Estimates from a network trained on simulations for materials that may not exist:

Q: What does ML-r²SCAN+rVV10 give for a-Ge₅₃Te₄₇ (at.%) (remark: a learned potential made the glass)?
A: The average CN is 3.1.

Q: What does ML-DFT-r2SCAN give for VNiZn₆ intermetallic (space group Fmmm)?
A: The interband ε_2 averaged over 800–2500 nm is 39.2.

Task: estimate the ML-r²SCAN shifted to the HSE06 gap result for BaGeO₂ (space group P2₁/c).
Answer: refractive index in the long-wavelength limit 2.07

Q: What does ML-DFT-r2SCAN give for La₂MnRh₃ intermetallic (space group R-3m)?
A: The stiffness coefficient c11 is 183 GPa.

Q: What does ML-r²SCAN+rVV10 give for CoMo₄Se₃S₂ (space group Cmm2)?
A: The stiffness coefficient c11 is 100 GPa.

Task: estimate the ML-DFT-r2SCAN result for ScGe₂Zn (space group P-3m1).
Answer: Young's modulus (Y) 100 GPa

Task: estimate the ML-DFT-r2SCAN result for Mg₂₇Be₁₈Si₁₅N₁₀ (space group I4₁md).
Answer: stiffness coefficient c11 217 GPa

Q: What does ML-DFT-r2SCAN give for cesium palladium hydride (Cs₃PdH₅) (space group P4/mbm)?
A: The average elastic wave velocity v_m is 1.40 km/s.

Q: What does ML-DFT-r2SCAN give for In₄GaSn₅ intermetallic (space group Cmmm)?
A: The reflectance (λ = 633 nm) is 85.9 %.

Q: What does ML-DFT-r2SCAN give for Ba₄AlSn₃ intermetallic (space group Pmm2)?
A: The net magnetic moment μ is 0.028 μ_B/atom.

Q: What does ML-DFT-r2SCAN give for Sc₃CNS (space group P-3m1)?
A: The wavelength of the dip in R(λ) is 471 nm.

Q: What does ML-DFT-r2SCAN give for DyZn2Rh2 (space group P-3m1) (remark: 4f moments left out)?
A: The net magnetic moment μ is 0.000 μ_B/atom.

Q: What does ML-DFT-r2SCAN give for SrLaCu₆Ni₁₂Au₆ (space group Cmcm)?
A: The Re ε_r at 633 nm wavelength is -5.9.

Q: What does ML-r²SCAN shifted to the HSE06 gap give for Ba₃Cu₂Sc₂O₅S₂ (space group I4/mmm)?
A: The Δn(λ → ∞) is 0.039.

Task: estimate the ML-DFT-r2SCAN result for Al2SnSe (space group I-42d) (at 300 K).
Answer: LTC along the c-axis 12.6 W m⁻¹ K⁻¹

Q: What does ML-DFT-r2SCAN give for VLaO₂(O₂) (space group Cm)?
A: The E(next same-spin CB) − E(lowest CB) is 0.10 eV.

Q: What does ML-r²SCAN+U give for tungsten fluoride (WF₃) (space group R-3c) (at 300 K)?
A: The median free path of the heat carriers is 22.9 nm.

Task: estimate the ML-DFT-r2SCAN result for Ti3NbRh4 (space group Pmma).
Answer: density of states at the Fermi level 0.83 per eV per atom

Task: estimate the ML-DFT-HSE06 result for CaCoGe₂Br₆F₆ (space group C2/c).
Answer: optical refractive index 1.69

Task: estimate the ML-r²SCAN+rVV10 result for a film of orthorhombic V₆Si₅ (110) on tetragonal Ca₄As₂O (101).
Answer: d_min (film–substrate) 2.45 Å

Task: estimate the ML-r²SCAN+rVV10 result for ruthenium tin phosphide (Ru₂SnP₂) (space group I4/mmm).
Answer: hyperbolic window width 0.000 eV

Q: What does ML-r²SCAN+rVV10 give for Tl2MnGeS4 (space group I-42m)?
A: The effective mass of electrons in the (001) plane is 0.54 m_e.

Q: What does ML-DFT-r2SCAN give for YV₂Co₂ intermetallic (space group I4/mmm)?
A: The reflectance (λ = 450 nm) is 52.5 %.

Q: What does ML-r²SCAN+rVV10 give for Rb3ZnCl5 (space group I4/mcm)?
A: The estimated change in the smallest direct energy gap per unit volumetric strain is -1.91 eV.